# Properties predicted by machine learning for real and hypothetical materials (not simulated directly)

According to ML-r2SCAN+U, Sr3CoNb2O9 (space group P-3m1) has a Young modulus of 201 GPa. According to ML-r2SCAN, Li$_{2}$AlGaO$_{4}$ (space group No. 194) (at 300 K) has a 90% thermal conductivity accumulation frequency of 308 cm-1. According to ML-r2SCAN, Hf$_{3}$Sc$_{2}$Mn$_{5}$Zn$_{10}$ (space group No. 160) has an unscreened free-carrier plasma energy ħω_p of 2.1 eV. According to ML-r2SCAN+rVV10, Ba$_{7}$Zn$_{2}$Sb$_{2}$As$_{4}$ (space group No. 2) has a conduction-band density-of-states effective mass of 1.2 m_0.